# Values estimated by a neural network for real and hypothetical materials (not calculations)

1. La4SbO4I in P-1: ML-r²SCAN electronic permittivity by r2SCAN 6.74
2. Sr2Ag(PO4)2 in C2/m: ML-r²SCAN shear modulus 25.3 GPa
3. amorphous SiO2/HfO2 stack with an oxide layer whose cations are 75% lutetium and 25% boron: ML-r²SCAN (remark: a learned potential made the glass; this method failed a lab check; the HfO2 is largely crystalline) threshold shift -0.204 V
4. PtSn on ZnO(10-10): ML-r²SCAN with HSE06 band edges (remark: this method failed a lab check) electron barrier 0.07 eV
5. BaAg3N2 in C2/m: ML-HSE06 estimated band gap 0.00 eV
6. Ba2In2Bi2P in C2/m: ML-r²SCAN+rVV10 bulk modulus 34.8 GPa
7. AsCu2Te2 in C2/m: ML-r²SCAN+rVV10 estimated band gap 0.00 eV
8. YLi3S3 in R-3: ML-r²SCAN static dielectric constant 10.3